Machine-learning estimates, not calculations

formula  functional  remark  work of separation [J/m²]
Si(100) covered by hexagonal Co(10-10)  surrogate r2SCAN+rVV10  this method failed a lab check: work of separation  3.7
Im-3m Na(100) on P4/nmm SnO(001)  surrogate r2SCAN+rVV10  this method failed a lab check: work of separation  0.31
R-3m HgIn(01-12) on P42/nmc ZrO2(101)  surrogate r2SCAN+rVV10  this method failed a lab check: work of separation  0.5
P42/mnm CrO2(100) on Fm-3m TiN(100)  surrogate r2SCAN+rVV10  -  2.97
AgMg(110) on V-ended VB2(0001) (aluminium diboride structure)  surrogate r2SCAN+rVV10  this method has passed no lab check, and failed one on pairs that react  3.23
cubic TaN(100) covered by Zr(10-10)  surrogate r2SCAN+rVV10  -  3.88
CaS(100) covered by NdRhO3(001)  surrogate r2SCAN+rVV10  -  0.98
Cr3Si(110) covered by WTe2(001)  surrogate r2SCAN+rVV10  -  2.1
BaS3(100) covered by Ti2GaC(0001)  surrogate r2SCAN+rVV10  this method failed a lab check: work of separation  4.26
PrPt2(100) covered by LuIr2(100)  surrogate r2SCAN+rVV10  -  4.79
Pm-3m PdCu3(110) on Pmmn Ag3Sn(100)  surrogate r2SCAN+rVV10  -  2.63
ZrB2(0001) covered by TaTe4(100)  surrogate r2SCAN+rVV10  -  2.52
P63/mmc Pt2Si3(0001) on P63/mmc YSF(0001)  surrogate r2SCAN+rVV10  this method failed a lab check: work of separation  0.9
NiB(111) covered by Ru(0001)  surrogate r2SCAN+rVV10  -  4.51
AgGaS2(103) covered by Au(100)  surrogate r2SCAN+rVV10  this method failed a lab check: work of separation  1.14
P63/mmc Re(0001) on F-43m BeS(110)  surrogate r2SCAN+rVV10  this method failed a lab check: work of separation  1.61
Rb2PtCl6(100) covered by NdTe(100)  surrogate r2SCAN+rVV10  this method failed a lab check: work of separation  0.36
Fm-3m Ca(110) on P63/mcm Sc5Si3(10-10)  surrogate r2SCAN+rVV10  -  1.61
NdPO4(010) covered by RuSi(100)  surrogate r2SCAN+rVV10  -  0.72
I41md NbAs(101) on R-3 BaSnF6(11-20)  surrogate r2SCAN+rVV10  this method failed a lab check: work of separation  0.51
YMg(110) covered by PdCu3(100)  surrogate r2SCAN+rVV10  -  3.31
CuAl2(101) covered by ZrTe(10-10)  surrogate r2SCAN+rVV10  -  0.82
ε-GaSe(0001) covered by Mg2PN3(100)  surrogate r2SCAN+rVV10  -  0.34
KPrTe2(0001) covered by Sc5Ge3(0001)  surrogate r2SCAN+rVV10  this method failed a lab check: work of separation  0.66
CuAu(101)/WO2(111) (tugarinovite structure)  surrogate r2SCAN+rVV10  this method has passed no lab check, and failed one on pairs that react  1.95
Ba3SnO(110) covered by CaAg(001)  surrogate r2SCAN+rVV10  -  0.83
SrMoO4(001) covered by FeSn(10-10)  surrogate r2SCAN+rVV10  this method failed a lab check: work of separation  0.5
Pt(100) covered by LaMg(111)  surrogate r2SCAN+rVV10  -  4.51
Im-3m W(110) on P63/mcm Sc5Ge3(10-11)  surrogate r2SCAN+rVV10  -  3.21
ZrB12(110) covered by Ni3Se2(01-12)  surrogate r2SCAN+rVV10  -  1.82
I4/mmm Pt2Si(112) on R-3m KErS2(10-14)  surrogate r2SCAN+rVV10  this method failed a lab check: work of separation  1.04
Ba2NF(10-14) covered by Au2O3(110)  surrogate r2SCAN+rVV10  -  3.73